Output of a DFT surrogate for known or invented materials.

amorphous B53As13Se34 by ML-r2SCAN (remark: a learned potential made the glass) => static dielectric constant 10
Sb₂₆P₃₃Se₁₇S₂₄ glass by ML-r2SCAN (remark: a learned potential made the glass) => static dielectric constant 20
Ba₀.₄₄Al₀.₄₃Si₀.₁₃O₀.₈₀₄N₀.₃₆₁ glass by ML-r2SCAN (remark: a learned potential made the glass) => static dielectric constant 13
amorphous Al72Y15La13 oxynitride with 24% N by ML-r2SCAN (remark: a learned potential made the glass) => static dielectric constant 13
P₁₆Se₆₉S₁₅ glass by ML-r2SCAN (remark: a learned potential made the glass) => static dielectric constant 8
Ta₀.₉₂Ba₀.₀₈O₀.₉₅₂N₀.₉₅₂ glass by ML-r2SCAN (remark: a learned potential made the glass) => static dielectric constant 25
W₂₉S₂₃Si₄₅Se₃ glass by ML-r2SCAN (remark: a learned potential made the glass) => static dielectric constant 14
amorphous As32Ba27Se41 by ML-r2SCAN (remark: a learned potential made the glass) => static dielectric constant 16
Ga₃₁Se₆₉ glass by ML-r2SCAN (remark: a learned potential made the glass) => static dielectric constant 11
amorphous Ge36As21Te38S5 by ML-r2SCAN (remark: a learned potential made the glass) => static dielectric constant 23
amorphous Si18Te54Se28 by ML-r2SCAN (remark: a learned potential made the glass) => static dielectric constant 15
amorphous Ta59Si22Nb19 oxide by ML-r2SCAN (remark: a learned potential made the glass) => static dielectric constant 15